| formula | theory | remark | electron barrier [eV] |
|---|---|---|---|
| Zn(101̄0)–PbI₂ monolayer interface | ML-r²SCAN+rVV10 with HSE06 band edges | this method failed a lab check | 0.01 |
| monolayer GaS on Ag(100) | ML-r²SCAN+rVV10 with HSE06 band edges | this method failed a lab check | 0.45 |
| monolayer PtSe2 on TiTe2 | ML-r²SCAN+rVV10 with HSE06 band edges | this method failed a lab check | 0.89 |
| monolayer ZrS2 on HfSiS | ML-r²SCAN+rVV10 with HSE06 band edges | this method failed a lab check | 0.26 |
| Rh(111)–WSSe monolayer (S side down) interface | ML-r²SCAN+rVV10 with HSE06 band edges | this method failed a lab check | 0.80 |
| NiAl(110)–PdS₂ monolayer interface | ML-r²SCAN+rVV10 with HSE06 band edges | this method failed a lab check | 0.77 |
| monolayer α-In2Se3 (octahedral In down) on Mo(110) | ML-r²SCAN+rVV10 with HSE06 band edges | this method failed a lab check | 0.19 |
| monolayer HfS2 on Pb(100) | ML-r²SCAN+rVV10 with HSE06 band edges | this method failed a lab check | 0.26 |
| Re(101̄0)–arsenene monolayer interface | ML-r²SCAN+rVV10 with HSE06 band edges | this method failed a lab check | 1.01 |
| Ru(101̄0)–MoSSe monolayer (S side down) interface | ML-r²SCAN+rVV10 with HSE06 band edges | this method failed a lab check | 0.71 |
| NbSe₂–ZrS₂ monolayer interface | ML-r²SCAN+rVV10 with HSE06 band edges | this method failed a lab check | 0.69 |
| CuZn(110)–Bi₂Se₃ monolayer interface | ML-r²SCAN+rVV10 with HSE06 band edges | this method failed a lab check | -0.81 |
| monolayer InSe on PdTe2 | ML-r²SCAN+rVV10 with HSE06 band edges | this method failed a lab check | 0.66 |
| Tl(0001)–SnS monolayer interface | ML-r²SCAN+rVV10 with HSE06 band edges | this method failed a lab check | 0.63 |
| monolayer Bi2Se3 on Os(0001) | ML-r²SCAN+rVV10 with HSE06 band edges | this method failed a lab check | -0.65 |
| monolayer InSe on As(0001) | ML-r²SCAN+rVV10 with HSE06 band edges | this method failed a lab check | 0.51 |
| monolayer GaTe on Cd(0001) | ML-r²SCAN+rVV10 with HSE06 band edges | this method failed a lab check | 0.36 |
| Rh(110)–PtS₂ monolayer interface | ML-r²SCAN+rVV10 with HSE06 band edges | this method failed a lab check | 1.26 |
| Rh(100)–SnS₂ monolayer interface | ML-r²SCAN+rVV10 with HSE06 band edges | this method failed a lab check | 0.68 |
| Al(100)–α-In₂Se₃ monolayer (tetrahedral In down) interface | ML-r²SCAN+rVV10 with HSE06 band edges | this method failed a lab check | 0.33 |
| NiSi₂(111)–WSSe monolayer (Se side down) interface | ML-r²SCAN+rVV10 with HSE06 band edges | this method failed a lab check | 1.13 |
| monolayer SnO on graphite | ML-r²SCAN+rVV10 with HSE06 band edges | this method failed a lab check | 2.38 |
| NbS₂–PdS₂ monolayer interface | ML-r²SCAN+rVV10 with HSE06 band edges | this method failed a lab check | 1.66 |
| VS₂–HfSe₂ monolayer interface | ML-r²SCAN+rVV10 with HSE06 band edges | this method failed a lab check | 0.77 |
| Sn(101)–antimonene monolayer interface | ML-r²SCAN+rVV10 with HSE06 band edges | this method failed a lab check | 0.74 |
| monolayer SnSe2 on Td-WTe2 | ML-r²SCAN+rVV10 with HSE06 band edges | this method failed a lab check | 0.21 |
| monolayer BiOI on NiTe2 | ML-r²SCAN+rVV10 with HSE06 band edges | this method failed a lab check | -0.15 |
| WSi₂(110)–BiOI monolayer interface | ML-r²SCAN+rVV10 with HSE06 band edges | this method failed a lab check | -0.58 |
| monolayer WSi2N4 on Pt(111) | ML-r²SCAN+rVV10 with HSE06 band edges | this method failed a lab check | 1.98 |
| NbSe₂–MoS₂ monolayer interface | ML-r²SCAN+rVV10 with HSE06 band edges | this method failed a lab check | 1.42 |
| HfSiS–WSSe monolayer (Se side down) interface | ML-r²SCAN+rVV10 with HSE06 band edges | this method failed a lab check | 1.48 |
| As(0001)–α-In₂Se₃ monolayer (octahedral In down) interface | ML-r²SCAN+rVV10 with HSE06 band edges | this method failed a lab check | -0.32 |